Q: What does ML-DFT (r2SCAN) give for CaInON in Pca21 (at 300 kelvin)?
A: The tunnelling percent of conductivity is 1.6.